| Formula | Space group | Functional | ρλ along the worst axis [×10⁻¹⁶ Ω m²] |
|---|---|---|---|
| ordered Al1.5In0.5Fe | Cmmm | ML-DFT-r2SCAN | 33 |
| Y-Mg-Rh compound YMg2Rh3 | P-3m1 | ML-DFT-r2SCAN | 14 |